Properties predicted by machine learning for materials that may not exist (not first-principles results).

| Crystal | Symmetry | System | Method | Remark | Result |
|---|---|---|---|---|---|
| bilayer SrCl2 (group 164) | - | - | ML-r2SCAN+rVV10 | this method failed a lab check | work of separation 0.266 J/m2 |
| TiGa3Si2 | Pmm2 | (100) surface | ML-r2SCAN | - | work function 4.34 eV |
| LaInV2O8 | P-3m1 | - | ML-r2SCAN | - | shear modulus 25.9 GPa |
| amorphous Si64Fe36 oxynitride with 50% N | - | - | ML-r2SCAN | a learned potential made the glass | static relative permittivity 9.1 |
| amorphous Ho0.6Sc0.4O1.5 on GaN | - | - | ML-r2SCAN with hybrid band edges | a learned potential made the glass; this method failed a lab check; 4f levels left out | electron barrier height 1.49 eV |
| Zn(10-10)/monolayer ZrSe2 contact | - | - | ML-r2SCAN+rVV10 | - | unrelaxed interfacial cleavage energy 0.49 J/m2 |
| Ba2GaNbO6 | Fm-3m | interstitial tungsten (W_i) | an ML model of the study of a defect (r2SCAN, against HSE06's band edges, with one trapped carrier's self-interaction removed) | further charges may be stable | ΔE_f of the defect at midgap under optimal growth conditions for its formation 2.32 eV |
| Ca3NiCu2 | Pnma | - | ML-r2SCAN | without LO-TO splitting | highest Γ-point phonon frequency 233 cm⁻¹ |
| Ta2Se/monolayer MoTe2 contact | - | - | ML-r2SCAN+rVV10 with HSE06 band edges | this method failed a lab check | n-type Schottky barrier 0.30 eV |
| Fr3Cu3As2 | R-3m | - | ML-r2SCAN | - | low-frequency dielectric constant 12.2 |
| Cs2SmTiP3Se | P4mm | - | ML-r2SCAN+rVV10 | - | electron effective mass 0.79 m0 |
| PdRh2Te2 | Ibam | - | ML-r2SCAN | - | plasma frequency ω_p 2.84 eV |
| Ti5ZnBi2 | I4/mcm | neutral Bi vacancy, Bi-rich | ML-r2SCAN | - | formation energy E_f 3.29 eV |
| Li2BaAsH | Cmcm | - | ML-r2SCAN | - | effective mass (holes) 0.57 m0 |
| interface of La0.5Y0.5Al0.75In0.25O3 with NaTa0.25Sb0.75O3 on SrTiO3(001) | - | - | an ML model of a dielectric-dependent hybrid+SOC | this method failed a lab check | ΔE_v (La0.5Y0.5Al0.75In0.25O3 relative to NaTa0.25Sb0.75O3) 0.43 eV |
| Ti | P63/mmc | dilute Mn solute | ML-r2SCAN | - | heat of solution with respect to the pure elemental solute 0.12 eV |
| Lu/AlN(0001) | - | - | ML-r2SCAN | - | interfacial energy per unit area (γ_int) -0.20 J/m2 |
| orthorhombic PbZrO3(100) covered by fcc Ni(110) | - | - | ML-r2SCAN+rVV10 | this method failed a lab check | work of separation 1.44 J/m2 |
| WSi2(001) (molybdenum disilicide structure) covered by Ir(111) | - | - | ML-r2SCAN+rVV10 | this method failed a lab check | work of separation 4.97 J/m2 |
| Ti2IrAl3 | P63/mmc | - | ML-r2SCAN | - | plasma frequency ω_p 2.61 eV |
| a-SiO2/a-HfO2 heterostructure with a ternary oxide interlayer of 75 cation% Ac and 25 cation% Sc | - | - | ML-r2SCAN | a learned potential made the glass; this method failed a lab check; the HfO2 is largely crystalline | V_th shift -0.518 V |
| interface of In0.875Ga0.125As with InP on InAs(110) | - | - | ML-HSE06+SOC | this method failed a lab check | ΔE_v (In0.875Ga0.125As relative to InP) 0.30 eV |
| amorphous silicon aluminum oxynitride (Si0.82Al0.18O0.605N0.87) | - | - | ML-r2SCAN+rVV10 | a learned potential made the glass | Young's modulus 187 GPa |
| NiGa2S4 | P4122 | nickel self-interstitial (Ni_i), optimal growth conditions for forming the defect | ML-r2SCAN with HSE06 band edges | further charges may be stable | formation energy with the Fermi level at midgap 1.53 eV |